Estimates for ideal, clean interfaces

- In(101) on IrO2(101) (rutile structure): ML-r²SCAN+rVV10 (remark: this method has passed no lab check, and failed one on pairs that react) work of separation 2.32 J/m²
- Be(0001)/CoO-terminated PtCoO2(01−11) (delafossite structure): ML-r²SCAN+rVV10 (remark: this method has passed no lab check, and failed one on pairs that react) work of separation 2.53 J/m²
- Cmcm HfGe2(010) on I-4 ZnGa2Te4(100): ML-r²SCAN+rVV10 (remark: this method failed a lab check: work of separation) work of separation 0.89 J/m²
- Pb(100) [Fm-3m] on top of LaNi2(110) [Fd-3m]: ML-r²SCAN+rVV10 work of separation 1.85 J/m²